ML estimates for possibly hypothetical materials (not simulated directly):

According to ML-r²SCAN, Ba3TbRhO6 (space group No. 167) has a high-frequency dielectric constant ε_∞ of 4.69.

According to ML-r2SCAN and HSE06, EuHCl (space group No. 129) has a high-frequency dielectric constant ε_∞ of 3.98.

At the ML-r²SCAN level, Ca6N3Br2Cl (space group P-3m1) shows a high-frequency dielectric constant ε_∞ of 4.45.

According to ML-HSE, CHCsN2 (space group P212121) has a high-frequency dielectric constant ε_∞ of 2.57.